Pm3̄n Nb₃Au(100)/Pnma Na₂S₅(001) by ML-r²SCAN+rVV10 with HSE06 band edges (remark: this method failed a lab check) -> electron barrier 1.76 eV
OsPdNb₆ (Pm3̄), (100) face by ML-r²SCAN -> work function 4.08 eV
ML ZrS₃/Ru(112̄0) by ML-r²SCAN+rVV10 with HSE06 band edges (remark: this method failed a lab check) -> electron barrier 0.15 eV
CrCu₂Te₄ (P4̄2m) by ML-r²SCAN+rVV10, quasi-harmonic to first order -> mean linear thermal expansion at 300 K by r2SCAN 14.3 10⁻⁶/K
amorphous Ga₀.₄₁Y₀.₃₅La₀.₂₄O₀.₆N₀.₆ by ML-r²SCAN (remark: a learned potential made the glass) -> static dielectric constant 20.6
Mo₇Sn₃CrSr₃As₂₀ (P1̄) by ML-r²SCAN+rVV10 (remark: without LO-TO splitting) -> highest zone-center phonon 311 cm-1
NbTiN (P3m1), neutral vacancy on the nitrogen sublattice, N-rich regime by ML-r²SCAN -> formation energy 4.13 eV
amorphous Al40W26Zr17Ba17 oxide by ML-r²SCAN+rVV10 (remark: a learned potential made the glass) -> Young's modulus 67 GPa